ML estimates (not calculations)

Crystal & Space group & Functional & ΔE(VB1–VB2) [eV] \\
\hline
C6H15N3OP2 & P-3, no. 147 & ML-r2SCAN+rVV10 & 0.009 \\
Rh2IrNa2S6 & C2/m, no. 12 & ML-r²SCAN & 0.113 \\
double perovskite TiMgGd2O6 & - & ML-r²SCAN & 0.000 \\
Se12H11I2ClO2 & P-1 & ML-r2SCAN+rVV10 & 0.028 \\